Estimates, from a fitted model

For each compound: ML-estimated thermal conductivity [W/(m K)]; ML-estimated maximum zone-centre phonon frequency [wavenumbers]
NdSbTe₂O (No. 129): 1.2, 390
ScLiHf3O8: 2.7, 797
MgSi₀.₉₅Ge₀.₀₅N₂Yb₀.₀₂O₀.₀₃: 16, 992
Nb₀.₀₆Rh₀.₉₄S₂: 6.0, 421
Dy2Ge2S7: 1.4, 439
CaPbS3BiF: 0.9, 332
Al0.58Ga0.42N: 36, 773
InAs0.976O0.024: 13, 250
RbAg₂I₃: 0.16, 142
CeOF: 4.3, 425
Cs₃Bi₂I₆F₃: 0.26, 299
InAs₀.₆₃Sb₀.₃₇: 8, 216
Zr₀.₈₁Ti₀.₁₉CoSb: 11, 270
Cu₃NbS₃.₅₆Se₀.₄₄: 2.9, 436
La2NiAs: 1.8, 207
Te₀.₁W₀.₉O₂: 6.4, 827
CsNa2I3: 0.67, 135
Ba₂LiIO₆: 2.2, 702
La₃CdGeP₅: 2.0, 349
GaP₀.₇₉Sb₀.₂₁: 15, 369
Gd₂.₉₆Pb₀.₀₄Fe₅O₁₂: 4.4, 730
CuPbS₃: 1.1, 384
CeCu₄Sb₁₂: 1.8, 203
I₃Sn: 0.58, 183
CrOF: 8, 685
MgNiSb: 59, 251
Ru₂YGe: 16, 264
Sn₀.₉Ge₀.₁Se: 0.9, 192
DyRhZn: 21, 211
AlGe2HO6: 5.4, 1882
Pr₂ZnS₄ (No. 220): 1.5, 350
LiAlAs₁.₄P₀.₆O₇: 3.5, 1140